ML-r2SCAN+rVV10 gives Zn(0001)/TiAl-terminated Ti₃AlC(001) (antiperovskite structure) (remark: this method failed a lab check) a work of separation (WoS) of 2.21 J/m².
ML-r2SCAN+rVV10 gives Bi(0001)/IrO₂(101) (rutile structure) (remark: this method failed a lab check) a work of separation (WoS) of 1.15 J/m².